Estimates from a network trained on simulations (not calculations)

compound; space group; system; functional; result
Sc8RhAg2; C2/m; (110) face; ML-RPBE; DFT-RPBE adsorption energy E_ads of H -0.98 eV
Ba2BiScS5; Cmc21; (100) face; ML-RPBE; DFT-RPBE adsorption energy E_ads of O 0.88 eV